At the ML-r2SCAN+rVV10 level, P63mc AlN(11-20) on Cm ScAl3N4(010) [wurtzite (11-20)] (remark: this method failed a lab check) shows a W_sep of 4.72 J m⁻².
According to ML-r2SCAN+rVV10, hexagonal BeO(0001)A/monoclinic BiVO₄(111̄), lattice match 4 (remark: this method failed a lab check) has a W_sep of 1.52 J m⁻².
According to ML-r2SCAN+rVV10, hexagonal Mo₂GaC(0001)/orthorhombic Sb₂S₃(100) (remark: this method failed a lab check) has a W_sep of 2.85 J m⁻².
According to ML-r2SCAN+rVV10, monoclinic AlWO₄(201̄)/orthorhombic RuP₂(101), lattice match 2 (remark: this method failed a lab check) has a W_sep of 1.27 J m⁻².
At the ML-r2SCAN+rVV10 level, cubic Rb₂TeCl₆(110)/fcc Cu(111), lattice match 2 (remark: this method failed a lab check) shows a W_sep of 0.74 J m⁻².
At the ML-r2SCAN+rVV10 level, cubic NiAl(110)/perovskite YCrO₃(100) (remark: this method failed a lab check) shows a W_sep of 1.77 J m⁻².
At the ML-r2SCAN+rVV10 level, tetragonal TiAl₃(101)/orthorhombic TiGe₂(111) (remark: this method failed a lab check) shows a W_sep of 2.87 J m⁻².
At the ML-r2SCAN+rVV10 level, monoclinic Co₂Al₉(101)/monoclinic Bi₂Se₃O₁₀(100) (remark: this method failed a lab check) shows a W_sep of 3.02 J m⁻².
At the ML-r2SCAN+rVV10 level, Cmcm CrB(010) on Pmc21 ScAlN2(010) [wurtzite (10-10)] (remark: this method failed a lab check) shows a W_sep of 2.90 J m⁻².
At the ML-r2SCAN+rVV10 level, tetragonal Zr₃GeO₈(001)/hexagonal AlN(0001)B, lattice match 2 (remark: this method failed a lab check) shows a W_sep of 3.85 J m⁻².
According to ML-r2SCAN+rVV10, Fd-3m ZrW2(100) on P63mc GaN(10-10) (remark: this method failed a lab check) has a W_sep of 3.73 J m⁻².
According to ML-r2SCAN+rVV10, Fm-3m ThN(100) on Pnma CaSnO3(010) (remark: this method failed a lab check) has a W_sep of 3.69 J m⁻².
According to ML-r2SCAN+rVV10, trigonal Ta₂C(101̄0)/rhombohedral SrSn₂As₂(0001) (remark: this method failed a lab check) has a W_sep of 2.38 J m⁻².
According to ML-r2SCAN+rVV10, cubic BaF₂(110)/2H-AgAlO₂(101̄0) (remark: this method failed a lab check) has a W_sep of 0.49 J m⁻².
According to ML-r2SCAN+rVV10, Pm-3m TbZn(111) on P42/mnm ZnSb2O6(100) (remark: this method failed a lab check) has a W_sep of 4.58 J m⁻².
According to ML-r2SCAN+rVV10, tetragonal TiAl₃(001)/rhombohedral CaGa₂As₂(112̄0) (remark: this method failed a lab check) has a W_sep of 1.95 J m⁻².